Q: What does ML-r2SCAN with HSE06's shift give for amorphous Si78Bi12Ge6Al4 oxide (remark: a learned potential made the glass; this method failed a lab check)?
A: The estimated optical gap E_opt from Tauc extrapolation is 5.31 eV.